Values estimated by a neural network for possibly hypothetical materials (not simulated directly).

With ML-r2SCAN+rVV10, we obtain for the (100) face of SnPaO₄ (P1) an ionization potential (IP) of 5.67 eV.
Calculations on the (001) face of calcium thiogallate (Imma) with ML-r²SCAN yield an ionization potential (IP) of 6.19 eV.
With ML-r²SCAN, we obtain for the (2-1-12) face of silver hexachlororhenate (P-31m) an ionization potential (IP) of 6.47 eV.
Calculations on the (221) face of MnTiTe₂ (Pbcn) with ML-r2SCAN+rVV10 yield an ionization potential (IP) of 4.64 eV.